Estimated by a model fitted to DFT

crystal & functional & remark & work per unit area to separate the interface into two free surfaces [J/m^2] \\
\hline
rhombohedral PtCoO2(01-12) with a tetragonal TiAl3(001) overlayer & ML-r2SCAN+rVV10 & - & 3.66 \\
P4/nmm PbBrF(001) on P-4m2 HgCdTe2(001) [zincblende (100)] & ML-r2SCAN+rVV10 & - & 0.19 \\
Im-3m Mo(110) on P63/mmc Pt2B(0001) & ML-r2SCAN+rVV10 & - & 5.03 \\
orthorhombic TlAgTe(100) with a hexagonal Os(0001) overlayer & ML-r2SCAN+rVV10 & this method failed a lab check: work of separation & 1.59 \\
hexagonal YInO3(10-10) with a SiC(100) (F-43m) overlayer & ML-r2SCAN+rVV10 & - & 4.18 \\
tetragonal CaZnF4(112) with a monoclinic TaS3(10-1) overlayer & ML-r2SCAN+rVV10 & this method failed a lab check: work of separation & 0.33 \\
tetragonal KInTe2(211) with a tetragonal PdHg(110) overlayer & ML-r2SCAN+rVV10 & this method failed a lab check: work of separation & 0.76 \\
orthorhombic AlGaN2(010) [wurtzite (10-10)] with an orthorhombic Cu2HgSiS4(010) overlayer & ML-r2SCAN+rVV10 & - & 0.74 \\